Neural-network predictions for possibly hypothetical materials (not calculations)

When V2Ag3Au3 in Pbca is calculated with ML-r2SCAN meta-GGA, the bulk elastic modulus is 123 GPa.
We ran ML-r2SCAN meta-GGA on YAu6Sn4 in I4/mmm and found that its formation enthalpy is -0.23 eV/atom.